Estimates from a network trained on simulations for possibly hypothetical materials (not first-principles results)

RuZn (space group P-6m2), (30-31) surface by ML-DFT-r2SCAN => surface energy per unit area 1.86 J m-2
Co3AuN (space group Pm-3m), (221) surface by ML-DFT-r2SCAN => surface energy per unit area 1.93 J m-2